# Surrogate-model predictions for materials that may not exist

When Ca migration by the vacancy mechanism in CaGaGe [P63/mmc] (path: the easiest) is calculated with ML-r2SCAN on a learned potential's paths, the activation energy for migration is 1.7 eV. When amorphous Sn0.56Zr0.29Si0.15O2 is calculated with ML-r2SCAN+rVV10 (remark: a learned potential made the glass), the per-atom formation energy is -2.4 eV per atom. When Ba2CuBi [P1] is calculated with ML-r2SCAN+rVV10, the shear modulus is 13 GPa. When a neutral vacancy on the oxygen sublattice in Sr3BeCoO6 [C2/c] (O-rich) is calculated with ML-r2SCAN+U, the E_f is 2.2 eV. When a vacancy on the mercury sublattice in HgAlSi5As3 [P1] (in the growth regime where the defect forms most readily) is calculated with ML-r2SCAN+rVV10 with HSE06 band edges (remark: further charges may be stable), the energy of defect formation with the Fermi level at the gap centre is 1.2 eV. When amorphous S85Sr9Ta6 oxynitride with 14% N is calculated with ML-r²SCAN (remark: a learned potential made the glass), the predicted E_g including tail states is 3.1 eV. We ran ML-r2SCAN+rVV10 on a tetragonal Pt2Si (112)/cubic Ca3SnO (110) stack (remark: this method failed a lab check) and found that its work of separation (WoS) is 1.8 J/m². We ran ML-r²SCAN on SrBeSiO4 [P4122] (remark: without LO-TO splitting) and found that its highest optical phonon frequency at Γ is 1010 cm⁻¹. We ran ML-r2SCAN+rVV10 on a cubic PtIn2 (111)/orthorhombic TaB (010) stack, coincidence cell 2 (remark: this method failed a lab check) and found that its work of separation (WoS) is 3.2 J/m². We ran ML-r²SCAN on CaBi2ZrO6 [R3] and found that its conduction-band effective mass is 1.0 m₀. We ran ML-r²SCAN on YMg2Pt [Cmcm] and found that its plasma energy is 4.0 eV. We ran ML-r²SCAN on ordered CsTe0.5S0.5C7 [R-3] and found that its average linear thermal expansion coefficient at 300 K is 13 ppm/K. We ran ML-HSE06 + spin-orbit coupling on In0.3125Ga0.6875As0.125Sb0.875/InAs0.8125P0.1875 on InAs(001) (remark: this method failed a lab check) and found that its barrier height for electrons going from In0.3125Ga0.6875As0.125Sb0.875 to InAs0.8125P0.1875 is -0.6 eV. We ran ML-r²SCAN on Mg4CoAl [I4/mcm] and found that its predicted energy band gap is 0.0 eV. We ran ML-r²SCAN on LaSm2Th4N7 [R-3m] and found that its shear modulus is 93 GPa. We ran ML-r2SCAN with HSE06's shift on amorphous Al0.55Si0.45OxNy (N/(N+O) = 0.29) (remark: a learned potential made the glass; this method failed a lab check) and found that its predicted optical band gap E_g from the Tauc plot is 5.3 eV.